- Sr₃Ni₂Tl₂Ir₃F [Imm2, #44]: ML-r²SCAN E_f -0.66 eV/atom
- COS [R3m, #160]: ML-r²SCAN+U E_f -0.51 eV/atom
- TaHfPt [Fmm2, #42]: ML-r²SCAN E_f -0.67 eV/atom
- KGa4Al7O16 [P63/mmc]: ML-r²SCAN E_f -2.78 eV/atom